Neither calculated nor measured, every value below is a machine-learned model's estimate of what the named method would find. Some random noise has been added.

Here the dopant segregation energy (best interface site relative to the semiconductor interior, negative if the interface is preferred) for the Zr_i defect at an interface site in the Co/Ge(110) stack (remark: an idealized interface) is given by estimated r2SCAN meta-GGA as -3.61 eV.
Turning to an extra chlorine atom between lattice sites at the interface between Zr₅Ge₃ and Si(110) (remark: an idealized interface), the estimated r2SCAN meta-GGA segregation energy per atom (most stable interface position minus a position inside the semiconductor) amounts to about -3.6 eV.
Within estimated r2SCAN meta-GGA, the interfacial dopant segregation energy for aluminum substituting for Si located at the Si(111)/Sc₂Pt boundary (remark: an idealized interface) comes to about -0.66 eV.
We report the estimated r2SCAN meta-GGA dopant segregation energy for titanium at an interstitial site at the interface between TaSi₂ (CrSi2 type) and Ge(110) (remark: an idealized interface) as -3.0 eV.
We consider the scandium interstitial in the interfacial region of NbSi₂/SiGe(100) (remark: an idealized interface), for which the estimated r2SCAN meta-GGA solute segregation energy (energy with the dopant at its preferred interface site less that with it in the semiconductor) is about -2.1 eV.
Note that the estimated r2SCAN meta-GGA interface segregation energy (lowest-energy interface site minus semiconductor bulk site) for an extra sulfur atom between lattice sites at the interface that Si(100) forms with Hf₂Pd (relaxed from COD 1522586) (remark: an idealized interface) is -3.46 eV.
Result for an interface between IrO₂ and SiGe(100) containing phosphorus on a host lattice site (remark: an idealized interface), estimated r2SCAN meta-GGA level, interface segregation energy (referenced to the dopant inside the semiconductor, negative if the best interface site attracts it): -1.2 eV.
If estimated r2SCAN meta-GGA is used for carbon on the Si sublattice at the Si(110) face beneath a layer of Sn (remark: an idealized interface), the resulting segregation energy per atom (most stable interface position minus a position inside the semiconductor) is about -0.5 eV.
